Machine-learning estimates, not calculations

crystal	method	remark	work of separation W_sep [J m-2]
Pnma Co2Si(001) on Cmcm NiB(010)	surrogate r2SCAN+rVV10	-	3.3
hexagonal TaSi2(0001) with a tetragonal TaO2(100) overlayer	surrogate r2SCAN+rVV10	-	2.1
Fm-3m Li3Sb(110) on R-3m RbLaO2(10-14)	surrogate r2SCAN+rVV10	-	0.5
cubic Nb3Sn(111) with a hexagonal Pr(0001) overlayer	surrogate r2SCAN+rVV10	-	2.7
cubic PdAs2(100) with a cubic TiTc(110) overlayer	surrogate r2SCAN+rVV10	-	3.4
cubic ScN(100) with a cubic TbN(100) overlayer	surrogate r2SCAN+rVV10	-	1.2
tetragonal BaTiO3(110) with a rhombohedral KErS2(10-14) overlayer	surrogate r2SCAN+rVV10	-	0.8
hexagonal SrPd5(10-10) with a hexagonal Tc(10-11) overlayer	surrogate r2SCAN+rVV10	-	4.2
cubic HoTl(100) with an orthorhombic CoGe2(111) overlayer	surrogate r2SCAN+rVV10	-	3.1
hexagonal NbAu2(10-10) with a cubic V3Si(110) overlayer	surrogate r2SCAN+rVV10	-	5
hexagonal Pr(0001) with a hexagonal Ti3Al(10-10) overlayer	surrogate r2SCAN+rVV10	-	2.7
cubic HfRu(110) with a rhombohedral PdCoO2(01-15) overlayer	surrogate r2SCAN+rVV10	-	3.8
orthorhombic YScO3(001) with a cubic TbMg(100) overlayer	surrogate r2SCAN+rVV10	this method failed a lab check: work of separation	1.9
tetragonal Ti5Te4(100) with a tetragonal ZrS(001) overlayer	surrogate r2SCAN+rVV10	-	0.4
tetragonal CdSnP2(110) with a tetragonal Pt2Si(112) overlayer	surrogate r2SCAN+rVV10	this method failed a lab check: work of separation	1.9
Pa-3 PtAs2(100) on R-3m LiRhO2(10-14)	surrogate r2SCAN+rVV10	-	1.8